Machine-learning estimates, not calculations

{"formula": "Pm-3m AuZn(111) on Cmmm Nb5B6(010)", "xc": "ML-predicted r²SCAN+rVV10", "work of separation [J/m²]": 3.58}
{"formula": "cubic Mo3Ge(111) with a cubic V3Sb(111) overlayer", "xc": "ML-predicted r²SCAN+rVV10", "work of separation [J/m²]": 5.63}
{"formula": "cubic Nb3Sn(111) with a hexagonal Ti2InN(0001) overlayer", "xc": "ML-predicted r²SCAN+rVV10", "work of separation [J/m²]": 3.89}
{"formula": "B2 SmRh(111) with a tetragonal Ta2Si(112) overlayer", "xc": "ML-predicted r²SCAN+rVV10", "work of separation [J/m²]": 4.21}
{"formula": "hexagonal Ti(10-10) with a trigonal Zr5Te6(10-10) overlayer", "xc": "ML-predicted r²SCAN+rVV10", "work of separation [J/m²]": 2.54}
{"formula": "body-centered cubic Li(110) with a tetragonal Nb3Si(100) overlayer", "xc": "ML-predicted r²SCAN+rVV10", "work of separation [J/m²]": 1.89}
{"formula": "I4/mcm W2B(101) on Fm-3m CdO(100)", "xc": "ML-predicted r²SCAN+rVV10", "remark": "this method failed a lab check: work of separation", "work of separation [J/m²]": 2.38}
{"formula": "PbFCl-type LaSF(001) with a tetragonal Hf5Te4(110) overlayer", "xc": "ML-predicted r²SCAN+rVV10", "remark": "this method failed a lab check: work of separation", "work of separation [J/m²]": 0.75}
{"formula": "P4/mmm NbIr(100) on Pm-3m Ti3InN(111)", "xc": "ML-predicted r²SCAN+rVV10", "work of separation [J/m²]": 5.01}
{"formula": "CuAu-I-type MnPt(110) with an orthorhombic NiSi(001) overlayer", "xc": "ML-predicted r²SCAN+rVV10", "work of separation [J/m²]": 3.39}
{"formula": "rhombohedral RbLuS2(10-14) with a face-centered cubic Ag(100) overlayer", "xc": "ML-predicted r²SCAN+rVV10", "remark": "this method failed a lab check: work of separation", "work of separation [J/m²]": 0.67}
{"formula": "tetragonal Na2HgO2(001) with a pyroxene-type BiGaO3(001) overlayer", "xc": "ML-predicted r²SCAN+rVV10", "work of separation [J/m²]": 0.4}
{"formula": "orthorhombic TaNi3(001) with a B2 SmRh(110) overlayer", "xc": "ML-predicted r²SCAN+rVV10", "work of separation [J/m²]": 3.43}
{"formula": "Fe2P-type Pd2Si(0001) with a monoclinic MoO2(010) overlayer", "xc": "ML-predicted r²SCAN+rVV10", "work of separation [J/m²]": 1.46}
{"formula": "cubic NaCl(100) with a tetragonal BiOCl(001) overlayer", "xc": "ML-predicted r²SCAN+rVV10", "work of separation [J/m²]": 0.36}
{"formula": "cubic Ar(100) with a tetragonal Y2BiO2(001) overlayer", "xc": "ML-predicted r²SCAN+rVV10", "remark": "this method failed a lab check: work of separation", "work of separation [J/m²]": 0.18}
{"formula": "R-3m Th3N4(0001) on P-4m2 AlInP2(100) [zincblende (110)]", "xc": "ML-predicted r²SCAN+rVV10", "work of separation [J/m²]": 1.68}
{"formula": "cubic TiW(100) [bcc (100)] with a cubic TaN(100) overlayer", "xc": "ML-predicted r²SCAN+rVV10", "work of separation [J/m²]": 5.64}
{"formula": "FeB-type ZrGe(010) with a cubic ScB12(110) overlayer", "xc": "ML-predicted r²SCAN+rVV10", "work of separation [J/m²]": 3.35}
{"formula": "Fm-3m Cu(111) on Pm-3m NiAl(111)", "xc": "ML-predicted r²SCAN+rVV10", "work of separation [J/m²]": 3.35}
{"formula": "cementite-type Cr3C(001) with an orthorhombic NiSi(011) overlayer", "xc": "ML-predicted r²SCAN+rVV10", "work of separation [J/m²]": 4.93}
{"formula": "tetragonal Pt2Si(100) with a cubic TbHg(110) overlayer", "xc": "ML-predicted r²SCAN+rVV10", "work of separation [J/m²]": 2.99}
{"formula": "corundum-type Mg4Nb2O9(0001) with a hexagonal SrPd5(10-10) overlayer", "xc": "ML-predicted r²SCAN+rVV10", "remark": "this method failed a lab check: work of separation", "work of separation [J/m²]": 1.14}
{"formula": "orthorhombic NiSi(011) with a tetragonal WSi2(001) overlayer", "xc": "ML-predicted r²SCAN+rVV10", "work of separation [J/m²]": 3.29}